Surrogate-model predictions

| Crystal | Method | Remark | Result |
|---|---|---|---|
| Ce (111) bonded to BaWO4 (001) | ML-r2SCAN+rVV10 | this method failed a lab check: a work of adhesion's change between two substrates | interface separation energy 1.2 J m-2 |
| Os (0001) bonded to LaGaO3 (010) | ML-r2SCAN+rVV10 | this method failed a lab check: a work of adhesion's change between two substrates | interface separation energy 2.4 J m-2 |
| film of tetragonal Cr5B3 (101) on cubic SrTiO3 (100) | ML-r2SCAN+rVV10 | this method failed a lab check: work of separation | work of separation per unit area 2.9 J m-2 |
| film of tetragonal ScPO4 (110) on rhombohedral MgTiO3 (01-12) | ML-r2SCAN+rVV10 | - | work of separation per unit area 0.9 J m-2 |
| film of trigonal TiSe2 (0001) on hexagonal GaN (0001)A | ML-r2SCAN+rVV10 | this method failed a lab check: work of separation | work of separation per unit area 1.4 J m-2 |
| film of orthorhombic ScSi (010) on hexagonal TaB2 (10-12) | ML-r2SCAN+rVV10 | - | work of separation per unit area 2.7 J m-2 |
| film of orthorhombic PtSi (101) on rhombohedral Ba2NF (0001) | ML-r2SCAN+rVV10 | this method failed a lab check: work of separation | work of separation per unit area 1 J m-2 |
| film of trigonal IrGe4 (0001) on hexagonal Zr (0001) | ML-r2SCAN+rVV10 | - | work of separation per unit area 3.9 J m-2 |
| film of tetragonal In (101) on cubic Ac (100) | ML-r2SCAN+rVV10 | - | work of separation per unit area 1.7 J m-2 |
| film of orthorhombic V3B4 (110) on cubic YPd3 (100) | ML-r2SCAN+rVV10 | - | work of separation per unit area 3.5 J m-2 |
| film of orthorhombic NbB (001) on monoclinic As2S3 (010) | ML-r2SCAN+rVV10 | this method failed a lab check: work of separation | work of separation per unit area 2.4 J m-2 |
| film of cubic Pd (100) on rhombohedral YOF (01-12) | ML-r2SCAN+rVV10 | this method failed a lab check: work of separation | work of separation per unit area 1 J m-2 |
| film of cubic ThRh3 (110) on cubic CdS (110) | ML-r2SCAN+rVV10 | this method failed a lab check: work of separation | work of separation per unit area 2.5 J m-2 |
| Fm-3m LaMg3(100) on Fm-3m KF(100) | ML-r2SCAN+rVV10 | this method failed a lab check: work of separation | work of separation per unit area 0.6 J m-2 |
| film of tetragonal CuInS2 (110) on cubic LuNiSb (110) | ML-r2SCAN+rVV10 | - | work of separation per unit area 1.7 J m-2 |
| Co (0001) bonded to B-ended HfB2 (0001) | ML-r2SCAN+rVV10 | this method has passed no lab check, and failed one on pairs that react | interface separation energy 5.1 J m-2 |